Output of a DFT surrogate (not calculations)

ML-r²SCAN with HSE06 band edges run on Au3Zn on diamond(110) (remark: this method failed a lab check) finished: ΦBn = 3.96 eV
ML-r²SCAN with HSE06 band edges run on Au₃In on InAlP₂(110) (remark: this method failed a lab check) finished: ΦBn = 1.36 eV
ML-r²SCAN with HSE06 band edges run on HfH₂ on SiGe(110) (remark: this method failed a lab check) finished: ΦBn = 0.58 eV
ML-r²SCAN with HSE06 band edges run on ErAs on Si(110) (remark: this method failed a lab check; 4f levels left out) finished: ΦBn = 0.55 eV
ML-r²SCAN with HSE06 band edges run on Pd₂Ge on 3C-SiC(110) (remark: this method failed a lab check) finished: ΦBn = 0.61 eV
ML-r²SCAN with HSE06 band edges run on RhGe on CdSe(0001̄) (remark: this method failed a lab check) finished: ΦBn = 0.12 eV
ML-r²SCAN with HSE06 band edges run on PtPb₄ on O-terminated diamond(110) (remark: this method failed a lab check) finished: ΦBn = 3.55 eV
ML-r²SCAN with HSE06 band edges run on HfIr₃ on Si(111), with interfacial P (remark: this method failed a lab check) finished: ΦBn = 0.55 eV
ML-r²SCAN with HSE06 band edges run on YIn on SiGe(100) (remark: this method failed a lab check) finished: ΦBn = 0.33 eV
ML-r²SCAN with HSE06 band edges run on MoNi3 on Si(110), with segregated Cl (remark: this method failed a lab check) finished: ΦBn = 0.47 eV
ML-r²SCAN with HSE06 band edges run on Co₂Si on 4H-SiC(0001) (remark: this method failed a lab check) finished: ΦBn = 1.43 eV
ML-r²SCAN with HSE06 band edges run on Ta₂Si on c-BN(001) (remark: this method failed a lab check) finished: ΦBn = 3.04 eV
ML-r²SCAN with HSE06 band edges run on ZrIr₂ on 4H-SiC(0001̄) (remark: this method failed a lab check) finished: ΦBn = 1.17 eV
ML-r²SCAN with HSE06 band edges run on TiNi on Ge(100) (remark: this method failed a lab check) finished: ΦBn = 0.43 eV
ML-r²SCAN with HSE06 band edges run on CoAl on H-terminated diamond(110) (remark: this method failed a lab check) finished: ΦBn = 4.91 eV
ML-r²SCAN with HSE06 band edges run on V₃Pd on F-terminated diamond(110) (remark: this method failed a lab check) finished: ΦBn = 0.71 eV
ML-r²SCAN with HSE06 band edges run on Er on c-BN(110) (remark: this method failed a lab check; 4f levels left out) finished: ΦBn = 3.11 eV
ML-r²SCAN with HSE06 band edges run on WB₂ on c-BN(110) (remark: this method failed a lab check) finished: ΦBn = 2.92 eV
ML-r²SCAN with HSE06 band edges run on HfAl₃ on InGaAs₂(110) (remark: this method failed a lab check) finished: ΦBn = -0.15 eV
ML-r²SCAN with HSE06 band edges run on YAu on ZnTe(001) (remark: this method failed a lab check) finished: ΦBn = 0.72 eV
ML-r²SCAN with HSE06 band edges run on Zr₃Cu₄Si₂ on SiGe(110) (remark: this method failed a lab check) finished: ΦBn = 0.50 eV
ML-r²SCAN with HSE06 band edges run on HfMo₂ on 6H-SiC(0001) (remark: this method failed a lab check) finished: ΦBn = 0.81 eV
ML-r²SCAN with HSE06 band edges run on NbPtSi on AlGaN2(000-1) (remark: this method failed a lab check) finished: ΦBn = 1.79 eV
ML-r²SCAN with HSE06 band edges run on GdB6 on β-Ga2O3(100) (remark: this method failed a lab check; 4f levels left out) finished: ΦBn = 0.08 eV